README: all listed values are machine-learned estimates of what the stated method would give and should not be cited as calculations or measurements. Some random noise has been added.

Property: association energy (energy cost of separating the pair) for neutral defects; system: P on Si's site next to Pd on Si's site in diamond cubic Si (Fd-3m); surrogate HSE06 value: about 1.9 eV.
Turning to the Mn<sub>i</sub>–Ba<sub>Si</sub> complex in Si, the surrogate HSE06 binding energy of the complex (neutral pair from neutral constituents, isolated defects minus complex) amounts to about 2.40 eV.
Evaluating the interstitial trapping energy for an extra Li atom between lattice sites added to the vacancy-dopant cluster SV in diamond cubic Si (Fd-3m) (remark: all defects neutral) with surrogate HSE06 gives 2.0 eV.
We report the surrogate HSE06 complex binding energy (isolated defects minus complex) for neutral defects for the (Ni_Ge–Be_Si) defect complex in zinc-blende Si₀.₅Ge₀.₅ (No. 216, ordered mixed crystal) as 0.38 eV.
The binding energy of the complex for neutral pair from neutral constituents (energy cost of separating the pair) for the complex formed by a scandium atom occupying a germanium lattice site and a sodium interstitial in zinc blende Si0.5Ge0.5 (long-range-ordered alloy), according to surrogate HSE06, is about 1.9 eV.
System: La on Ge's site next to Pt on Ge's site in zinc-blende SiGe (F-43m, an ordered alloy); functional: surrogate HSE06; binding energy Eb for neutral defects (positive means attraction): 1.2 eV.
Surrogate r²SCAN+rVV10 relaxed work of adhesion for a layer of Pt(001) on a substrate of C54-structured TiSi2(001) with a sheet density of 7.7e14 P atoms per cm² sandwiched between them (remark: this method has passed no lab check, and failed one on pairs that react): 2.3 J m-2.
The surrogate HSE06 total binding energy for a vacancy with three In and one C on neighbouring lattice sites in Ge (remark: all defects neutral) is 3.12 eV.
If you need the separation energy per unit area (after relaxation, impurity kept on the side that minimizes the energy) for Co(0001) on Ta2O5(100) with 11.2 B atoms per square nanometre between them (remark: this method failed a lab check: a work of adhesion's change between two substrates), surrogate r²SCAN+rVV10 gives 1.4 J m-2.
Surrogate r²SCAN+rVV10 | a film of CoAl(110) on baddeleyite-structured ZrO2(-111) with 5.3 atoms of N per square nanometre at the interface (remark: this method failed a lab check: a work of adhesion's change between two substrates) | relaxed adhesion energy (work per area to split the interface, minimized over which surface keeps the impurity) | about 1.3 J m-2
